Properties predicted by machine learning for real and hypothetical materials (not calculations):

- tetragonal MnNiGe (P4/nmm): ML-r2SCAN mean linear CTE at 300 K 14.7 ×10⁻⁶ K⁻¹